{"formula": "Al3Os2", "sg": "#221", "xc": "ML-r2SCAN", "K_0 [GPa]": 214}
{"formula": "Sr(111) on Hf-ended SrHfO3(010) (orthorhombic perovskite structure)", "xc": "ML-r²SCAN+rVV10 with HSE06 band edges", "n-type Schottky barrier [eV]": 0.76}